Approximate values from a learned model for materials that may not exist (not first-principles results)

| Formula | Theory | Remark | Unrelaxed W_sep [J m⁻²] |
|---|---|---|---|
| amorphous HfO2 with a GaMg metal gate | ML-r²SCAN | a learned potential made the glass | 1.92 |
| amorphous Al2O3 with a NiSb metal gate, with 7 interfacial O atoms per nm² | ML-r²SCAN | a learned potential made the glass | 1.79 |
| amorphous ZrO2 with a Tl3Nb metal gate, with 7 interfacial O atoms per nm² | ML-r²SCAN | a learned potential made the glass | 2.47 |
| amorphous ZrO2 with a crystalline MoOsN2 metal gate, with 7 interfacial O atoms per nm² | ML-r²SCAN | a learned potential made the glass | 3.44 |